Surrogate-model predictions

| formula | theory | remark | W_sep [J m-2] |
|---|---|---|---|
| Au(111)/NdS(100) interface | ML-estimated r²SCAN+rVV10 | - | 1.75 |
| LaCuOSe(100)/BaTe₃(101) interface | ML-estimated r²SCAN+rVV10 | - | 0.85 |
| CuInSe₂(110)/SrCN₂(011̄2) interface | ML-estimated r²SCAN+rVV10 | - | 0.79 |
| Cu₃Au(111) coating on C40-type TaSi₂(101̄1) | ML-estimated r²SCAN+rVV10 | this method has passed no lab check, and failed one on pairs that react | 2.95 |
| Sm(0001)/Pm(0001) interface | ML-estimated r²SCAN+rVV10 | - | 2.12 |
| CuPd(110) coating on δ-MoN-type MoN(101̄1) | ML-estimated r²SCAN+rVV10 | this method has passed no lab check, and failed one on pairs that react | 3.17 |
| HfB₂(112̄0)/LuRh₂(111) interface | ML-estimated r²SCAN+rVV10 | - | 4.56 |
| cubic SrZrO₃(100)/PdP₂O₆(010) interface | ML-estimated r²SCAN+rVV10 | - | 0.97 |
| Mg(0001)/FeSn(0001) interface | ML-estimated r²SCAN+rVV10 | - | 2.2 |
| Ga(111)/Sn(101) interface | ML-estimated r²SCAN+rVV10 | - | 1.24 |
| Co₂FeAl(110)/Y₂BiO₂(001) interface | ML-estimated r²SCAN+rVV10 | - | 2.91 |
| AlB2-type YSi₂(101̄0)/WC(112̄0) interface | ML-estimated r²SCAN+rVV10 | - | 3.37 |
| TiW(110) [bcc (110)]/Ni₅Ge₃(110) interface | ML-estimated r²SCAN+rVV10 | - | 4.08 |
| R-3m Ti8C5(01-15) on P212121 KAs(001) | ML-estimated r²SCAN+rVV10 | this method failed a lab check: work of separation | 1.04 |
| Ir(001) coating on BaO-terminated cubic perovskite-type BaTiO₃(001) | ML-estimated r²SCAN+rVV10 | this method failed a lab check: a work of adhesion's change between two substrates | 1.05 |
| SnWO₄(010)/RbLuSe₂(101̄4) interface | ML-estimated r²SCAN+rVV10 | - | 0.37 |
| V₃Sb(100)/ZrRu(100) interface | ML-estimated r²SCAN+rVV10 | - | 4.48 |
| WN(101̄0)/BaI₂(101) interface | ML-estimated r²SCAN+rVV10 | this method failed a lab check: work of separation | 0.4 |
| YRh₂(100)/Ti₅Si₃(0001) interface | ML-estimated r²SCAN+rVV10 | - | 4.37 |
| MgAu(100)/PtIn₂(111) interface | ML-estimated r²SCAN+rVV10 | - | 1.7 |
| Li(110) on YOF(0001) (rhombohedral oxyfluoride structure) | ML-estimated r²SCAN+rVV10 | this method failed a lab check: a work of adhesion's change between two substrates | 0.69 |
| RbN₃(100)/SnS₂(0001) interface | ML-estimated r²SCAN+rVV10 | - | 0.26 |
| FeNi₃(110)/CuAl₂(101) interface | ML-estimated r²SCAN+rVV10 | - | 3.77 |
| SrHg(100)/Ta₃N₅(001) interface | ML-estimated r²SCAN+rVV10 | this method failed a lab check: work of separation | 1.95 |
| YMg(100)/Cu₂ZnSnS₄(100) interface | ML-estimated r²SCAN+rVV10 | this method failed a lab check: work of separation | 3.82 |
| ThNi₂(0001)/Na₂HgO₂(001) interface | ML-estimated r²SCAN+rVV10 | this method failed a lab check: work of separation | 4.57 |
| La(111) coating on C-terminated antiperovskite-type Ti₃AlC(001) | ML-estimated r²SCAN+rVV10 | this method has passed no lab check, and failed one on pairs that react | 2.3 |
| Rh(111) coating on Sr-terminated cubic perovskite-type SrMoO₃(001) | ML-estimated r²SCAN+rVV10 | this method has passed no lab check, and failed one on pairs that react | 1.59 |
| Al(001) coating on rhenium diboride-type ReB₂(112̄0) | ML-estimated r²SCAN+rVV10 | this method has passed no lab check, and failed one on pairs that react | 3.81 |
| SiTe₂(101̄0)/HgF₂(110) interface | ML-estimated r²SCAN+rVV10 | this method failed a lab check: work of separation | 0.43 |
| MgPd(110)/Pd₃Te₂(010) interface | ML-estimated r²SCAN+rVV10 | - | 1.96 |
| Hf₂S(0001)/monoclinic BiVO₄(111̄) interface | ML-estimated r²SCAN+rVV10 | this method failed a lab check: work of separation | 3.46 |